Crystal  Symmetry  Method  ρλ along the most favorable axis [×10⁻¹⁶ Ω m²]
Y2Ni2Cu  C2/c  ML-r²SCAN  16
tetragonal Pd7Cu intermetallic  I4/mmm  ML-r²SCAN  7
tetragonal Y5Ni2Al intermetallic  I4/mcm  ML-r²SCAN  23
Y2Rh5InAl2  P4/mbm  ML-r²SCAN  13
tetragonal LiMg4Au intermetallic  I4/mcm  ML-r²SCAN  12
tetragonal scandium titanium gallium nitride Sc2TiGaN  P4/mmm  ML-r²SCAN  20
tetragonal Ca5Ir2In intermetallic  I4/mcm  ML-r²SCAN  30
tetragonal lanthanum cobalt thallium germanide LaCoTlGe2  I-4m2  ML-r²SCAN  31
Y3Be12Fe18Cu2Ge30  Cmcm  ML-r²SCAN  26
orthorhombic Ca3Pt3Pd intermetallic  Cmcm  ML-r²SCAN  20
Ca6IrAg5  Cmmm  ML-r²SCAN  13
monoclinic Zr2MgPt2In3 intermetallic  Cm  ML-r²SCAN  20
triclinic promethium manganese cadmium germanide Pm5Mn6CdGe8  P-1  ML-r²SCAN  46
tetragonal GaPtPd6 intermetallic  P4/mmm  ML-r²SCAN  9
orthorhombic RhZn2 intermetallic  Pnma  ML-r²SCAN  10
trigonal hafnium indium tin selenide Hf6In5Sn2Se22  P3m1  ML-r2SCAN+rVV10  91
La8Rh5Ta  I-4  ML-r²SCAN  31
tetragonal calcium gallium copper antimonide Ca2GaCu2Sb  P-4  ML-r²SCAN  20
MnNb  P4/mmm  ML-r²SCAN  9
monoclinic La6RhAg2 intermetallic  P2_1/c  ML-r²SCAN  28
tetragonal Al7Ge3Os3Rh7  I-4  ML-r²SCAN  17
hexagonal La15Zr3Ga6Te8Mo6  P-6m2  ML-r²SCAN  38
triclinic In2Ba6As2PS3  P1  ML-r2SCAN+rVV10  60
orthorhombic sodium silver germanide NaAgGe2  Pnma  ML-r²SCAN  33
Y14Ag4Ir  P4/mmm  ML-r²SCAN  30
rhombohedral La12Nb4In9Si7Ni2  R-3m  ML-r²SCAN  39
tetragonal manganese palladium phosphide Mn2Pd9P  P4/mmm  ML-r²SCAN  13
monoclinic K3Pd8Hg intermetallic  Cm  ML-r²SCAN  17
trigonal titanium magnesium palladium boride TiMgPd2B2  P-3m1  ML-r²SCAN  9
ZrRhP  P21/m  ML-r²SCAN  26
Ag4In3Nb  Pmm2  ML-r²SCAN  13
tetragonal Sc8CrCa2 intermetallic  P-4m2  ML-r²SCAN  29